Nb2Bi in Cmcm; ML-r2SCAN; cohesive energy: 5.07 eV/atom
EuRhAsF in P4/nmm; ML-r2SCAN; cohesive energy: 4.96 eV/atom
Ti₂RhS₉ in P4/mmm; ML-r2SCAN; cohesive energy: 4.27 eV/atom
Sr₅Co₂Rh in I4/mcm; ML-r2SCAN; cohesive energy: 2.93 eV/atom